Machine-learning estimates, not calculations

Calculations on the cubic ErSb(100)/orthorhombic Na<sub>3</sub>AgO<sub>2</sub>(110) interface with estimated r2SCAN+rVV10 (remark: this method failed a lab check: work of separation) yield a work per unit area to separate the interface into two free surfaces of 1.04 J m-2.

With estimated r2SCAN+rVV10, we obtain for Fm-3m Ca(100) on Pnma TiB(001) a work per unit area to separate the interface into two free surfaces of 2.04 J m-2.

Calculations on the tetragonal In(110)/orthorhombic GeS(001) interface with estimated r2SCAN+rVV10 (remark: this method failed a lab check: work of separation) yield a work per unit area to separate the interface into two free surfaces of 0.48 J m-2.

With estimated r2SCAN+rVV10, we obtain for P63/mmc Er(10-10) on P4/nmm SnO(001) (remark: this method failed a lab check: work of separation) a work per unit area to separate the interface into two free surfaces of 1.48 J m-2.

With estimated r2SCAN+rVV10, we obtain for the monoclinic As<sub>2</sub>Se<sub>3</sub>(010)/orthorhombic PtO<sub>2</sub>(010) interface a work per unit area to separate the interface into two free surfaces of 1.25 J m-2.

Calculations on the hexagonal Lu(10-10)/tetragonal Hf<sub>3</sub>Si<sub>2</sub>(100) interface with estimated r2SCAN+rVV10 yield a work per unit area to separate the interface into two free surfaces of 3.09 J m-2.

With estimated r2SCAN+rVV10, we obtain for the orthorhombic BiGaO<sub>3</sub>(100)/hexagonal ZnO(10-10) interface a work per unit area to separate the interface into two free surfaces of 1.67 J m-2.

With estimated r2SCAN+rVV10, we obtain for Ag(111) on a MoB<sub>2</sub>(10−14) substrate (remark: this method has passed no lab check, and failed one on pairs that react) a reversible work per unit area to separate the interface into two free surfaces of 2.29 J m-2.

With estimated r2SCAN+rVV10, we obtain for the orthorhombic AlGaN<sub>2</sub>(100) [wurtzite (11-20)]/orthorhombic Sr<sub>3</sub>P<sub>4</sub>(010) interface a work per unit area to separate the interface into two free surfaces of 0.94 J m-2.

Calculations on Pm-3m BaMoO3(110) on F-43m CdS(110) with estimated r2SCAN+rVV10 (remark: this method failed a lab check: work of separation) yield a work per unit area to separate the interface into two free surfaces of 1.33 J m-2.

With estimated r2SCAN+rVV10, we obtain for the rhombohedral SrSn<sub>2</sub>As<sub>2</sub>(0001)/rhombohedral RbDyO<sub>2</sub>(10-14) interface (remark: this method failed a lab check: work of separation) a work per unit area to separate the interface into two free surfaces of 0.37 J m-2.

Calculations on the orthorhombic YAlO<sub>3</sub>(100)/rhombohedral AlF<sub>3</sub>(01-12) interface with estimated r2SCAN+rVV10 yield a work per unit area to separate the interface into two free surfaces of 1.66 J m-2.

With estimated r2SCAN+rVV10, we obtain for the cubic Co(100)/hexagonal Hf(0001) interface a work per unit area to separate the interface into two free surfaces of 4.78 J m-2.

With estimated r2SCAN+rVV10, we obtain for the cubic YZn(100)/cubic LaN(100) interface (remark: this method failed a lab check: work of separation) a work per unit area to separate the interface into two free surfaces of 1.62 J m-2.

Calculations on the monoclinic NbTe<sub>2</sub>(20-1)/orthorhombic Ir<sub>2</sub>Si(001) interface with estimated r2SCAN+rVV10 yield a work per unit area to separate the interface into two free surfaces of 1.23 J m-2.

Calculations on the hexagonal Os(0001)/tetragonal NbPd<sub>3</sub>(001) interface with estimated r2SCAN+rVV10 yield a work per unit area to separate the interface into two free surfaces of 5.59 J m-2.